Surrogate-model predictions

formula  theory  remark  work of separation [J m-2]
cubic antiperovskite K3AuO(110)/M'-GdTaO4(001) stack  ML-predicted r2SCAN+rVV10  -  0.5
cubic NiAl(110)/tetragonal LaOF(100) stack  ML-predicted r2SCAN+rVV10  this method failed a lab check: work of separation  1.41
MAX-phase Zr2InN(0001)/olivine-type BeAl2O4(100) stack  ML-predicted r2SCAN+rVV10  this method failed a lab check: work of separation  2.24
monoclinic Y2Si2O7(110)/cubic Cu3TaSe4(110) stack  ML-predicted r2SCAN+rVV10  -  0.62